Properties predicted by machine learning for known or invented materials:

As (R-3m), dilute P solute by ML-r2SCAN+rVV10 → heat of solution from its element 0.21 eV
Mg (#191), Si at infinite dilution by ML-DFT (r2SCAN) → heat of solution from its element 0.05 eV
Co (#217), Ag at infinite dilution by ML-DFT (r2SCAN) → heat of solution from its element 1.56 eV
In (#139), Sb at infinite dilution by ML-DFT (r2SCAN) → heat of solution from its element 0.38 eV
bcc Mo, Rh at infinite dilution by ML-DFT (r2SCAN) → heat of solution from its element 0.60 eV
bcc Tb, Mn at infinite dilution by ML-DFT (r2SCAN) → heat of solution from its element 0.54 eV
Ru (#194), Ga at infinite dilution by ML-DFT (r2SCAN) → heat of solution from its element -0.06 eV
Re (#194), Bi at infinite dilution by ML-DFT (r2SCAN) → heat of solution from its element 3.45 eV
bcc W, Cu at infinite dilution by ML-DFT (r2SCAN) → heat of solution from its element 1.63 eV
Rh (#194), Ir at infinite dilution by ML-DFT (r2SCAN) → heat of solution from its element -0.04 eV